ScMgRhZn (space group F-43m, cubic)
functional: ML-r²SCAN
predicted band-gap energy: 0.00 eV

VRhPt2 (space group Amm2)
functional: ML-r²SCAN
predicted band-gap energy: 0.00 eV

Th2Sb2O9 (space group C2221, orthorhombic)
functional: ML-r²SCAN
predicted band-gap energy: 3.17 eV

In4Bi6As5 (space group P4/mmm)
functional: ML-r2SCAN+rVV10
predicted band-gap energy: 0.00 eV

La4Al4Co4BC (space group C2/m, monoclinic)
functional: ML-r²SCAN
predicted band-gap energy: 0.00 eV

KTiTaO5 (space group Pnma, orthorhombic)
functional: ML-r²SCAN
predicted band-gap energy: 3.63 eV

GdTl3Se6 (space group P21/m)
functional: ML-r²SCAN
predicted band-gap energy: 0.24 eV

Ba3Sr3Al2HIN6 (space group C2/m, monoclinic)
functional: ML-r²SCAN
predicted band-gap energy: 1.78 eV

TaMo3O5 (space group P-6m2, hexagonal)
functional: ML-r2SCAN+rVV10
predicted band-gap energy: 0.00 eV

Tb2Br3Pb (space group Pmn21, orthorhombic)
functional: ML-r2SCAN+rVV10
remark: 4f levels left out
predicted band-gap energy: 0.00 eV

NiAl3 (space group Cmcm, orthorhombic)
functional: ML-r²SCAN
predicted band-gap energy: 0.00 eV

SrCu2Te2 (space group I4/mmm, tetragonal)
functional: ML-r²SCAN
predicted band-gap energy: 0.60 eV

VMoCd2 (space group Fm-3m, cubic)
functional: ML-r²SCAN
predicted band-gap energy: 0.00 eV

In27As26I (space group F-43m, cubic)
functional: ML-optB86b-vdW
predicted band-gap energy: 0.00 eV

Ca2Ac2SiGe3Te8 (space group Pmn21, orthorhombic)
functional: ML-r2SCAN+rVV10
predicted band-gap energy: 0.76 eV

Sc4Mn2Pt9Rh9 (space group C2/m, monoclinic)
functional: ML-r²SCAN
predicted band-gap energy: 0.00 eV

Ca2Sc2O5 (space group P63/mmc, hexagonal)
functional: ML-r²SCAN
predicted band-gap energy: 3.18 eV

AuGaZrO4 (space group Cm)
functional: ML-r2SCAN+rVV10
predicted band-gap energy: 1.05 eV

YCoMnO5 (space group C2/c, monoclinic)
functional: ML-r2SCAN+U
predicted band-gap energy: 1.30 eV

Y3Sn4 (space group Immm, orthorhombic)
functional: ML-r²SCAN
predicted band-gap energy: 0.00 eV

Fr2SnBr2F2 (space group P21/c, monoclinic)
functional: ML-r2SCAN+U
predicted band-gap energy: 3.47 eV

C12H8CdN4O2 (space group P-1)
functional: ML-r2SCAN+rVV10
predicted band-gap energy: 2.84 eV

Ag2ScRuO5 (space group Cm, monoclinic)
functional: ML-r²SCAN
predicted band-gap energy: 0.54 eV

V24Cr3Fe2Co4 (space group P-6m2)
functional: ML-r²SCAN
predicted band-gap energy: 0.00 eV